Estimated by a model fitted to DFT

* corundum (alumina), substitutional antimony on the aluminum site complexed with substitutional fluorine on the oxygen site: ML-estimated HSE pair binding energy (> 0 is attractive) for ($\mathrm{F_{O}}$–$\mathrm{Sb_{Al}}$)$^{+1}$ formed from $\mathrm{F_{O}}^{+1}$ + $\mathrm{Sb_{Al}}^{0}$ 0.73 eV
* monoclinic hafnium oxide (P2$_1$/c), substitutional magnesium on the hafnium site complexed with substitutional lutetium on the hafnium site: surrogate HSE pair binding energy (> 0 is attractive) for ($\mathrm{Lu_{Hf}}$–$\mathrm{Mg_{Hf}}$)$^{+2}$ formed from $\mathrm{Lu_{Hf}}^{+1}$ + $\mathrm{Mg_{Hf}}^{+1}$ 0.7 eV
* silicon, beryllium interstitial complexed with substitutional arsenic: ML-estimated HSE pair binding energy (> 0 is attractive) for E$_F$ at midgap 0.29 eV
* ZnSe (F-43m), Nb migration by the vacancy mechanism, zinc-blende, on Zn's site, paired with a vacancy of Zn, charge +1: ML-estimated r²SCAN migration barrier 1.74 eV